Estimates, from a fitted model

# room-temperature ML-estimated Debye temperature for LiZrCuS3
value = '290 K'